Neither calculated nor measured, every value below is a machine-learned model's estimate of what the named method would find. Some random noise has been added.

This section concerns a Zn–N defect pair (Zn_{Ti}–Nᵢ) in rutile TiO₂, whose binding energy (neutral defects, energy released on pairing) in ML-HSE06 hybrid DFT is 2.3 eV.
ML-HSE06 hybrid DFT puts the binding energy (positive if they attract) (between neutral defects) for the lithium interstitial neighboring the hydrogen interstitial (Liᵢ–Hᵢ) in CaF₂ (Fm3̄m) at 0.8 eV.
Entry for a defect pair of a Sb-for-Cd substitution and Mn in an interstitial position in zinc-blende cadmium(II) telluride (F-43m, no. 216): ML-HSE06 hybrid DFT Eb for neutral pair from neutral constituents (positive if bound) = 1.8 eV.
In ML-HSE06 hybrid DFT, the binding energy (positive if they attract) (between neutral defects) associated with the complex formed by a substitutional O impurity at the S site and a substitutional B impurity at the Zn site in zinc-blende ZnS is 1.2 eV.
According to ML-HSE06 hybrid DFT, the association energy for neutral defects (> 0 is attractive) for F in an interstitial position adjacent to an As-on-Mg substitution in MgO equals about 4.7 eV.
For the Cu_Zr-Ta_Hf associate in monoclinic ordered Hf0.5Zr0.5O2 (Pc, atomically ordered alloy), we find the ML-HSE06 hybrid DFT binding energy of the complex for neutral pair from neutral constituents (positive if bound) to be 4.0 eV.
The table lists the ML-HSE06 hybrid DFT binding energy Eb (neutral defects, positive if bound) for the Cu-Fe pair (Cu_i–Fe_i) in 2H-Se2W as about 0.2 eV.
The table lists the ML-HSE06 hybrid DFT complex binding energy (> 0 is attractive) for neutral pair from neutral constituents for N on O's site next to interstitial Al in Cu2O (Pn-3m) as 1.88 eV.
With the ML-HSE06 hybrid DFT functional, the binding energy (positive if they attract) (between neutral defects) for a pair made of a phosphorus-on-oxygen substitution and a silicon-on-oxygen substitution in monoclinic ZrO2 works out to about 0.6 eV.
In the case of the Bi–Bi complex (BiHf–BiO) in zircon-type hafnium(IV) silicate, the complex binding energy for neutral defects (energy released on pairing) from ML-HSE06 hybrid DFT is 5.84 eV.
Using ML-HSE06 hybrid DFT, we find that the pair binding energy (positive means attraction) for neutral pair from neutral constituents for the Nᵢ–Bᵢ complex in m-HfO₂ is 4.9 eV.
We consider the (Sb_{Se} + Te_{Se}) complex in 2H-WSe₂ (P6₃/mmc, hexagonal), for which the ML-HSE06 hybrid DFT binding energy (neutral defects, energy released on pairing) is 0.17 eV.
Applied to Ru on In's site next to Si on In's site in zinc-blende InP (F-43m), ML-HSE06 hybrid DFT gives the complex binding energy (energy cost of separating the pair) for neutral defects as -0.02 eV.
When the N–Cl complex (N_i–Cl_N) in alpha-gallium nitride is treated with ML-HSE06 hybrid DFT, the pairing energy (energy cost of separating the pair) for neutral defects is about 1.70 eV.
For the binding energy Eb for neutral defects (positive means attraction) for a nearest-neighbor V_Al–Cd_Al pair in wurtzite aluminium nitride, the ML-HSE06 hybrid DFT value is 1.0 eV.
The short answer is that the ML-HSE06 hybrid DFT complex binding energy for neutral pair from neutral constituents (positive = bound) for P on O's site next to interstitial Al in bixbyite In2O3 (Ia-3) is 1.53 eV.
Checked the ML-HSE06 hybrid DFT binding energy of the complex for neutral defects (energy released on pairing) for a V$_{\mathrm{Al}}$-Sb$_{\mathrm{As}}$ pair in aluminium arsenide (AlAs) and got 1.0 eV.
